Calculated results with some random noise added

approximate HSE06 predicts that the O_i-O_i pair in HfZrO4 (space group Pc) (an ordered alloy) (remark: O_i–O_i(-4) may not be converged) has a reaction energy gain for O_i(-2) + O_i(-2) → O_i–O_i(-4) of 0.56 eV.
approximate HSE06 gives Ca_Ga + V_Ga complex, q = -4 in GaN (space group P63mc) (wurtzite) (remark: The guest and the vacancy have formal charges of one sign, so they may repel, and be kept together only by the definition) a migration enthalpy (within the (0 0 1) plane) of 2.35 eV.
approximate HSE06 predicts that the C_O-Ge_Al complex in α-Al2O3 (remark: C_O–Ge_Al(+5) may not be converged; C_O(+4) may not be converged) has a complex binding energy, C_O(+4) + Ge_Al(+1) → C_O–Ge_Al(+5) of -1.18 eV.
approximate HSE06 predicts that Al in interstitial configuration, q = +1 in zinc-blende ZnSe has a diffusion barrier (in all three dimensions) of 0.83 eV.
approximate HSE06 predicts that the Sr_Zr-H_i complex in monoclinic ZrO2 (space group P21/c) (remark: the host may rearrange around Sr_Zr–H_i(+2); a lower state of Sr_Zr–H_i(+2) may be missing; the host may rearrange around Sr_Zr–H_i(+1)) has a +2/+1 level, VBM-referenced of 0.98 eV.
approximate HSE06 gives a Sb_Si substitution beside Sb replacing a Si atom in Si-I a binding energy (positive if they attract) (between neutral defects) of -0.61 eV.
approximate HSE06 predicts that a Cl_Te substitution next to a vacant Zn site in ZnTe (space group F-43m) has a binding energy (positive if they attract) (Cl_Te(+1) + v_Zn(0) → Cl_Te–v_Zn(+1)) of 0.91 eV.
approximate r2SCAN gives interstitial tungsten diffusion in TiO2 (space group I41/amd) (anatase, charge +6) (remark: In r2SCAN a form with the displaced host atom further from the guest, or the host further rearranged, lies up to 0.5 eV below the lowest compact form) a migration energy (in all three dimensions) of 2.67 eV.